Estimated by a model fitted to DFT

## Sr2Nb5O9(001)/cubic tantalum nitride (100) junction
surrogate r²SCAN+rVV10 results
work of separation per unit area: 1.33 J m-2